## orthorhombic CaAl4O7 (010) surface (Pmn2_1)
ML-BEEF-vdW, on RPBE's structures results
E_ads of CO (BEEF-vdW): -0.56 eV

## orthorhombic Ba9Zn6Si2C (001) surface (Pmm2)
ML-RPBE results
DFT (RPBE) adsorption energy for N*: -0.63 eV

## tetragonal Y7ScCo10Pt14 (102) surface (P4/nmm)
ML-RPBE results
DFT (RPBE) adsorption energy for H*: -0.61 eV

## HfMn2Ga5 (I4/mmm), (101) surface
ML-RPBE results
DFT (RPBE) adsorption energy for N*: -0.21 eV

## orthorhombic Y6Ta3Si2B12 (013) surface (Pmm2)
an ML model of the study of adsorption in HSE06+D4 (starting from r²SCAN's structures) results
HSE06-D4 E_ad of H: -1.41 eV

## orthorhombic CaAg2HfO4 (010) surface (Pbcn)
an ML model of the study of adsorption in HSE06+D4 (starting from r²SCAN's structures) results
HSE06-D4 E_ad of H: 0.13 eV

## HfTa3Ni3Al5 (Cm), (100) surface
an ML model of the study of adsorption in HSE06 (starting from r²SCAN's structures) results
ΔE_O* (HSE06): -2.30 eV

## rhombohedral TaSe (0001) surface (R-3m)
an ML model of the study of adsorption in HSE06 (starting from r²SCAN's structures) results
ΔE_H* (HSE06): 0.43 eV

## rhombohedral LaPdAgZn (11-20) surface (R3m)
ML-RPBE results
DFT (RPBE) adsorption energy for H*: -0.33 eV

## orthorhombic SrCuSi (010) surface (Immm)
ML-DFT (r2SCAN) results
energy of adsorption of CO (r²SCAN meta-GGA): -1.40 eV

## orthorhombic ThZr3Co4N8 (111) surface (Amm2)
ML-DFT (r2SCAN) results
hydrogen adsorption energy calculated with the r²SCAN functional: -0.96 eV

## monoclinic CaP4O7 (100) surface (C2/c)
an ML model of the study of adsorption in HSE06 (starting from r²SCAN's structures) results
ΔE_ads(OH) at the HSE06 level: 1.10 eV

## SiGe (F-43m), (110) surface
ML-DFT (r2SCAN) results
energy of adsorption of COOH (r²SCAN meta-GGA): -1.15 eV

## Ca2Pt3Al5 (Cmc21), (530) surface
ML-DFT (r2SCAN) results
hydrogen adsorption energy calculated with the r²SCAN functional: -0.54 eV

## Lu2Hf2AlGa (I4mm), (100) surface
ML-DFT (r2SCAN) results
hydrogen adsorption energy calculated with the r²SCAN functional: -1.16 eV

## rhombohedral Bi2O2S (0001) surface (R-3m)
ML-RPBE results
DFT (RPBE) adsorption energy for H*: 0.83 eV

## orthorhombic W3Au2Si6 (001) surface (Amm2)
an ML model of the study of adsorption in HSE06 (starting from r²SCAN's structures) results
ΔE_Cl* (HSE06): -0.46 eV

## tetragonal Mo3CrGe8 (100) surface (P4/mmm)
ML-RPBE results
adsorption energy of OH calculated with the RPBE functional: -0.18 eV

## inverse spinel MgFe2O4 (110) surface (Imma)
ML-RPBE results
adsorption energy of H2O calculated with the RPBE functional: -0.86 eV

## rhombohedral HfNb3C4 (01-18) surface (R-3m)
an ML model of the study of adsorption in HSE06 (starting from r²SCAN+rVV10's structures) results
ΔE_S* (HSE06): -1.09 eV

## LaNiZn4 (Cmcm), (112) surface
ML-RPBE results
DFT (RPBE) adsorption energy for H*: -0.38 eV

## cubic CoAl (110) surface (Pm-3m)
ML-DFT (r2SCAN) results
hydrogen adsorption energy calculated with the r²SCAN functional: -0.75 eV

## monoclinic Zr4Co2HgPd4 (112) surface (C2/m)
ML-RPBE results
DFT (RPBE) adsorption energy for Cl*: -1.99 eV

## orthorhombic Ir15Pt2Sn (010) surface (Cmcm)
ML-RPBE results
DFT (RPBE) adsorption energy for N*: 0.90 eV

## tetragonal TaVO5 (101) surface (P4/n)
an ML model of the study of adsorption in HSE06+D4 (starting from r²SCAN's structures) results
adsorption energy E_ads of OH calculated using HSE06 with the D4 dispersion correction: 1.98 eV

## monoclinic ScSbCl6 (110) surface (C2/c)
ML-DFT (r2SCAN) results
oxygen adsorption energy calculated with the r²SCAN functional: 2.02 eV

## SrPb(BO3)2 (R-3), (01-15) surface
an ML model of the study of adsorption in HSE06 (starting from r²SCAN's structures) results
ΔE_ads(OH) at the HSE06 level: 1.61 eV

## tetragonal FeAu7 (114) surface (I4/mmm)
ML-RPBE results
DFT (RPBE) adsorption energy for H*: 0.10 eV

## monoclinic Mg2Ni3O6 (20-1) surface (C2/m)
an ML model of the study of adsorption in HSE06+D4 (starting from r²SCAN's structures) results
adsorption energy E_ads of OH calculated using HSE06 with the D4 dispersion correction: 1.21 eV

## tetragonal Hf3LaPd4 (104) surface (P4/mmm)
ML-RPBE results
DFT (RPBE) adsorption energy for H*: -0.63 eV

## hexagonal MnCoCuGe2 (0001) surface (P-6m2)
ML-DFT (r2SCAN) results
hydrogen adsorption energy calculated with the r²SCAN functional: -0.62 eV

## orthorhombic Li2Pd5Zn (201) surface (Pbam)
ML-BEEF-vdW, on RPBE's structures results
adsorption energy ΔE_H calculated with the BEEF-vdW functional: -0.51 eV